Predictions of a model fitted to DFT for materials that may not exist (not first-principles results).

1. Sr3Y3VSn2O14 in P321: ML-r2SCAN shifted to the HSE06 gap double refraction for 589 nm light 0.04
2. NaSrAlF6 in Pna2_1: ML-r2SCAN shifted to the HSE06 gap double refraction for 589 nm light 0.004
3. Cs3CdSb2At9Br2 in P-1: ML-r2SCAN+rVV10 shifted to the HSE06 gap double refraction for 589 nm light 0.5
4. ordered Mg0.8Cd0.2S in R3m: ML-r2SCAN shifted to the HSE06 gap double refraction for 589 nm light 0.020
5. SnZn8Mg2V6O26 in Pm: ML-r2SCAN+U double refraction for 589 nm light 0.12
6. MgZnGe2Sb4 in I-42d: ML-r2SCAN shifted to the HSE06 gap double refraction for 589 nm light 0.23
7. Fr2Li2ZrTe4 in C222: ML-r2SCAN+rVV10 shifted to the HSE06 gap double refraction for 589 nm light 0.03
8. AcTc2O8I in P-3m1: ML-r2SCAN shifted to the HSE06 gap + SOC double refraction for 589 nm light 0.10
9. GaPaGe2O8 in I-4m2: ML-r2SCAN shifted to the HSE06 gap double refraction for 589 nm light 0.07
10. ZnScO(AsO4) in P212121: ML-r2SCAN+U shifted to the HSE06 gap double refraction for 589 nm light 0.05
11. NiSn(LaO3)2 in R-3: ML-r2SCAN+U shifted to the HSE06 gap double refraction for 589 nm light 0.06
12. CaGa2O6 in C2/m: ML-r2SCAN+U shifted to the HSE06 gap double refraction for 589 nm light 0.15